Rough figures, taken from calculations and perturbed at random.

Density functional theory with approximate HSE puts the metastable E_CBM - E(-/2-) for Lu_Hf–In_Hf in monoclinic hafnium oxide (P21/c) at 4.4 eV.
The approximate r2SCAN+rVV10 value of the work of separation (WoS) for monoclinic HfZrO4 (001) [ferroelectric hafnia (100)] deposited on Zn3Mo2O9 (10-2) is 1.29 J m-2.
The entry for Al- or Ga-site Cd at the Al0.5Ga0.5As-on-GaAs(001) interface (1.56 × 10¹⁴ atoms per square centimeter) records the approximate r²SCAN site-energy difference ΔE (Al0.5Ga0.5As interior − GaAs interior) as about 0.0 eV.
With exchange and correlation described by approximate r2SCAN (VASP, relaxed, k points: 4), the ΔΦBn for the phosphorus impurity occupying germanium site 1 in plane 2, surrounded by 2 Ge and 2 Si, at an amorphous Ti0.50(Si,Ge)0.50 contact on Si0.5Ge0.5 (sample 2) is -0.13 eV.
With the approximate r2SCAN (Ansatz, on a learned potential's structure, mesh ang: 32) functional, the per-defect segregation energy for a Σ27(552) grain boundary in W, second form, with F for its roomy atom works out to about -1.1 eV.
With approximate r2SCAN+rVV10 with HSE06 band edges, the hole Schottky barrier for a film of β-W (100) on PbSe (100) (remark: this method failed a lab check: a barrier's change between two metals on one substrate) is 0.8 eV.
Property: E(+/0) - E_VBM; system: Sc_Hf in monoclinic hafnium oxide (P21/c) (remark: the host may rearrange around Sc_Hf(+1)); approximate PBE0 value: 0.51 eV.
